{"compound": "BaCdSiO4", "space_group": "P213", "method": "ML-HSE06", "predicted E_gap [eV]": 4.40}
{"compound": "Au2CuO8Sr4", "space_group": "#122", "method": "ML-HSE06", "predicted E_gap [eV]": 2.97}
{"compound": "Br4MnTl", "space_group": "#2", "method": "ML-HSE06", "predicted E_gap [eV]": 0.67}
{"compound": "Mn2O6Sn", "space_group": "#65", "method": "ML-HSE06", "predicted E_gap [eV]": 1.97}
{"compound": "CaGeN3NaZn", "space_group": "#1", "method": "ML-HSE06", "predicted E_gap [eV]": 2.95}
{"compound": "Cd3KNaO4", "space_group": "#8", "method": "ML-GW (G₀W₀@r²SCAN)", "predicted E_gap [eV]": 1.97}
{"compound": "HfP2Ra", "space_group": "#166", "method": "ML-HSE06", "predicted E_gap [eV]": 0.00}
{"compound": "AuCaHgMoTe4", "space_group": "#82", "method": "ML-HSE06", "predicted E_gap [eV]": 0.43}
{"compound": "NaLaTe2", "space_group": "R-3m", "method": "ML-DD-r²SCANH with spin-orbit coupling", "predicted E_gap [eV]": 2.26}
{"compound": "AsBaHgK", "space_group": "#216", "method": "ML-HSE06", "predicted E_gap [eV]": 1.27}
{"compound": "HfO3Pd", "space_group": "#12", "method": "ML-HSE06", "predicted E_gap [eV]": 2.41}
{"compound": "O20Sr4Te7Zr", "space_group": "#60", "method": "ML-GW (G₀W₀@r²SCAN)", "predicted E_gap [eV]": 5.00}